Surrogate-model predictions

* CsCl-type HoHg(100) with a cubic LaZn(110) overlayer: ML-estimated r2SCAN+rVV10 work of separation W$_{sep}$ 2.2 J/m2
* R-3m PdCoO2(0001) on I4/mcm Pt3Ge(101): ML-estimated r2SCAN+rVV10 work of separation W$_{sep}$ 4.4 J/m2
* hexagonal MnTe(10-12) with an orthorhombic SrCaGe(001) overlayer: ML-estimated r2SCAN+rVV10 work of separation W$_{sep}$ 1.2 J/m2
* orthorhombic PtGe(001) with an α-Al(100) overlayer: ML-estimated r2SCAN+rVV10 work of separation W$_{sep}$ 2.3 J/m2
* cubic Laves phase YNi$_{2}$(100) with a WC-type ZrTe(10-11) overlayer: ML-estimated r2SCAN+rVV10 work of separation W$_{sep}$ 2.8 J/m2
* trigonal BaMg$_{2}$Sb$_{2}$(10-11) with a cubic HfC(100) overlayer: ML-estimated r2SCAN+rVV10 (remark: this method failed a lab check: work of separation) work of separation W$_{sep}$ 0.8 J/m2
* cubic NiAl(110) with a cubic ScS(100) overlayer: ML-estimated r2SCAN+rVV10 work of separation W$_{sep}$ 1.5 J/m2
* orthorhombic SiSe$_{2}$(100) with a hexagonal WC(11-20) overlayer: ML-estimated r2SCAN+rVV10 (remark: this method failed a lab check: work of separation) work of separation W$_{sep}$ 1.8 J/m2